| Formula | Symmetry | Method | Result |
|---|---|---|---|
| Sc6Ir5Cu | Cmmm | ML-r2SCAN | reflectance at a wavelength of 550 nm 49.5 % |
| Zr2CoAl3 | P63/mmc | ML-r2SCAN | D(EF) 0.485 per eV per atom |
| SrIn2P2 | P2/m | ML-r2SCAN shifted to the HSE06 gap | α_dir(589 nm) 5.4 per μm |
| Rb2LiI3 | Cmcm | ML-r2SCAN + spin-orbit coupling | spin-splitting parameter α of the conduction band 0.0000 eV Å |
| Nb2VN3 | Cmmm | ML-r2SCAN | F_vib including zero-point energy at 1000 K -188 meV atom⁻¹ |
| InSbS | Pca21 | ML-r2SCAN | effective g33 along the optimum direction 102 mV m/N |
| Cu2SnPS4F | P2_1 | ML-r2SCAN+rVV10 | Young's modulus E 53 GPa |
| PtCuSrIn | I-4m2 | ML-r2SCAN | reflectance at a wavelength of 450 nm 45.0 % |